Machine-learning estimates, not calculations

Compound, Method, Remark, Result
Pna21 MgGeN2(010) on Pnma LaFeO3(100), surrogate r2SCAN+rVV10, -, separation work 1.71 J/m²
I4/mcm V5Si3(100) on P4/mmm TiAlN2(001) [rock salt (100)], surrogate r2SCAN+rVV10, -, separation work 3.43 J/m²
Fd-3m ZnCr2O4(100) on Pnnm FeP2(101), surrogate r2SCAN+rVV10, -, separation work 2.01 J/m²
P63mc Ru7B3(10-10) on R-3c MgCO3(10-14), surrogate r2SCAN+rVV10, this method failed a lab check: work of separation, separation work 0.97 J/m²
P63/mmc TiSe(10-10) on P42/mnm MoO2(001), surrogate r2SCAN+rVV10, -, separation work 1.77 J/m²
Fm-3m Li2O(111) on F-43m BP(111)A, surrogate r2SCAN+rVV10, -, separation work 1.72 J/m²
Fm-3m ZrB12(100) on P4/nmm Ta2Se(001), surrogate r2SCAN+rVV10, -, separation work 0.64 J/m²
Im-3m W(100) on I4/m Nb5Se4(110), surrogate r2SCAN+rVV10, -, separation work 2.76 J/m²
P63/mmc Ti2GaN(0001) on Pm-3m TmTl(111), surrogate r2SCAN+rVV10, -, separation work 2.96 J/m²
Pbcn Rh2S3(100) on I4/m Ba2CaWO6(001), surrogate r2SCAN+rVV10, -, separation work 1.2 J/m²
Pb(001) on MoSi2(110) (molybdenum disilicide structure), surrogate r2SCAN+rVV10, "this method has passed no lab check, and failed one on pairs that react", ideal work of separation (W_sep) 1.4 J/m²
Al3Sc(111)/C49-structured HfSi2(101), surrogate r2SCAN+rVV10, "this method has passed no lab check, and failed one on pairs that react", ideal work of separation (W_sep) 2.29 J/m²
Fd-3m LaNi2(100) on I4/mmm NbGa3(112), surrogate r2SCAN+rVV10, -, separation work 2.96 J/m²
P6/mmm NbAu2(10-10) on Pm-3n Nb3Ge(111), surrogate r2SCAN+rVV10, -, separation work 4.56 J/m²
Fd-3m Bi2Ru2O7(111) on Pbam Y4C5(010), surrogate r2SCAN+rVV10, -, separation work 3.66 J/m²
Pmmn Ag3Sn(100) on Pm-3m TbMg(110), surrogate r2SCAN+rVV10, -, separation work 2.03 J/m²
Fm-3m TbTe(100) on Fd-3m LuIr2(111), surrogate r2SCAN+rVV10, -, separation work 2.33 J/m²
Sn(100)/C40-structured TaSi2(0001), surrogate r2SCAN+rVV10, "this method has passed no lab check, and failed one on pairs that react", ideal work of separation (W_sep) 1.84 J/m²
Fm-3m Ni(110) on P-3m1 Co2AlSi2(0001), surrogate r2SCAN+rVV10, -, separation work 4.79 J/m²
I4/mcm Ta2B(101) on I4/mmm In(101), surrogate r2SCAN+rVV10, -, separation work 2.83 J/m²
Pmn21 Ag3AsS4(010) on Pnma BaSi2O5(100), surrogate r2SCAN+rVV10, -, separation work 0.28 J/m²
Pm-3m MgPd(110) on Fd-3m YRh2(110), surrogate r2SCAN+rVV10, -, separation work 2.76 J/m²
Pnma Cr3C(010) on I-42m Cu2ZnGeSe4(101), surrogate r2SCAN+rVV10, this method failed a lab check: work of separation, separation work 3.6 J/m²
P63/mmc Ti2InN(0001) on P63/mmc CrSb(10-10), surrogate r2SCAN+rVV10, -, separation work 3.1 J/m²
Pm-3m PrMg(111) on P63/mmc Ti3Al(0001), surrogate r2SCAN+rVV10, -, separation work 2.64 J/m²
P63/mmc Tc(0001) on Fm-3m Li3Sb(111), surrogate r2SCAN+rVV10, this method failed a lab check: work of separation, separation work 1.61 J/m²
Pnma PtSi(011) on R-3m Pt2Te3(0001), surrogate r2SCAN+rVV10, -, separation work 0.95 J/m²
Fm-3m Ir2P(111) on Pnma GdAlO3(110), surrogate r2SCAN+rVV10, this method failed a lab check: work of separation, separation work 1.21 J/m²
Sr(111)/N-terminated δ-MoN-structured MoN(11−20), surrogate r2SCAN+rVV10, "this method has passed no lab check, and failed one on pairs that react", ideal work of separation (W_sep) 2.3 J/m²
I4/mcm Zr2Ni(211) on I4/mmm Pt2Si(101), surrogate r2SCAN+rVV10, -, separation work 4 J/m²
Pm-3n Nb3Te(111) on P4/mmm NbIr(101), surrogate r2SCAN+rVV10, -, separation work 3.93 J/m²
Pa-3 RuTe2(110) on Fm-3m BaF2(110), surrogate r2SCAN+rVV10, -, separation work 0.45 J/m²